Surrogate-model predictions

Formula & Theory & Remark & Interfacial work of separation [J/m2] \\
\hline
Pnma Ni2Si(001) on Pnma ScAlO3(100) & surrogate r2SCAN+rVV10 & this method failed a lab check: work of separation & 1.89 \\
P4_2/mnm IrO2(110) on I4/mmm MoSi2(001) & surrogate r2SCAN+rVV10 & - & 4.02 \\
R-3m RbPrSe2(10-11) on P6_3/mmc SrCuAs(10-10) & surrogate r2SCAN+rVV10 & - & 0.6 \\
P2_13 RhSi(110) on Immm Rb2PtS2(001) & surrogate r2SCAN+rVV10 & this method failed a lab check: work of separation & 0.52 \\
P-31m Ta2N(10-10) on I4/mcm Ba3SiO5(112) & surrogate r2SCAN+rVV10 & this method failed a lab check: work of separation & 1.06 \\
Pm-3n V3Sn(110) on P4/nmm InBi(001) & surrogate r2SCAN+rVV10 & - & 2.92 \\
Fm-3m Ir(100) on P2_1/m Pt6Si5(001) & surrogate r2SCAN+rVV10 & - & 5.13 \\
Cmcm NiB(110) on C2/m HgCdO2(11-1) & surrogate r2SCAN+rVV10 & this method failed a lab check: work of separation & 1.56 \\
Fm-3m TiC(100) on I-42m Cu2CdSiTe4(103) & surrogate r2SCAN+rVV10 & this method failed a lab check: work of separation & 0.85 \\
Mo-terminated MoB2(0001)–Co(0001) interface & surrogate r2SCAN+rVV10 & this method has passed no lab check, and failed one on pairs that react & 4.9 \\
Pm-3m SrMg(111) on P6/mmm YCu5(10-10) & surrogate r2SCAN+rVV10 & - & 2.17 \\
R-3m Pt3Te4(0001) on I4/mcm CsN3(110) & surrogate r2SCAN+rVV10 & this method failed a lab check: work of separation & 0.13 \\